Machine-learning estimates, not calculations

ZnS (zinc sulphide) [F-43m, cubic], interstitial Zr (Zr_i) diffusion, zinc-blende, +4 charge state by ML-predicted r2SCAN meta-GGA → migration barrier 1.75 eV
SiC (silicon carbide) [F-43m, cubic], interstitial Sn (Sn_i) diffusion, 3C, +1 charge state by ML-predicted HSE06 hybrid DFT → migration barrier 3.26 eV
Ga2O3 (gallium(III) oxide) [C2/m, monoclinic], interstitial Mo (Mo_i) diffusion, β-phase, +1 charge state by ML-estimated r2SCAN meta-GGA → migration barrier 0.8 eV
ZrO2 (zirconium dioxide) [P2_1/c, monoclinic], interstitial Na (Na_i) diffusion, monoclinic, +1 charge state by surrogate r2SCAN meta-GGA → migration barrier 2.03 eV
YOF (yttrium oxyfluoride) [R-3m, rhombohedral], interstitial Ta (Ta_i) diffusion, rhombohedral, +2 charge state by estimated r2SCAN meta-GGA → migration barrier 2.04 eV
CoSi2 [Fm-3m], Ba migration by the vacancy mechanism, fluorite-type, on Si's site, paired with a vacancy of Si by ML-r2SCAN meta-GGA → migration barrier 2.61 eV
GeO2 (germania) [P4_2/mnm, tetragonal], interstitial C (C_i) diffusion, rutile, -2 charge state by ML-estimated r2SCAN meta-GGA → migration barrier 1.75 eV
AlN (aluminum nitride) [P6_3mc, hexagonal], migration of the As_N–Va_N pair, wurtzite, +3 charge state by ML-predicted r2SCAN meta-GGA → migration barrier 3.3 eV
HfO2 (hafnia) [P2_1/c, monoclinic], interstitial Pd (Pd_i) diffusion, monoclinic, +2 charge state by ML-estimated r2SCAN meta-GGA → migration barrier 3.71 eV